About these data: all values are estimated by a machine-learned model of the named method and are neither calculated nor measured. Some random noise has been added.

For the In_Si substitutional defect at the buried interface of Pd-covered SiGe (110) (remark: an idealized interface), the best-site segregation energy (interface minus semiconductor interior) expected from ML-estimated r²SCAN is about -1.5 eV.
For the Bi_Ge substitutional defect at the interface of Nb3Au2 on Ge (001) (remark: an idealized interface), ML-estimated r²SCAN gives the segregation energy as about -1.4 eV.
Density functional theory with ML-estimated r²SCAN puts the segregation energy for an interstitial Cu atom at the Si (111) face beneath a layer of Pt2Si (ThH2 type) (remark: an idealized interface) at about -1.6 eV.
For Ag at an interstitial site where Ga meets Si (110) (remark: an idealized interface), we find the ML-estimated r²SCAN best-site segregation energy (interface minus semiconductor interior) to be -2.50 eV.
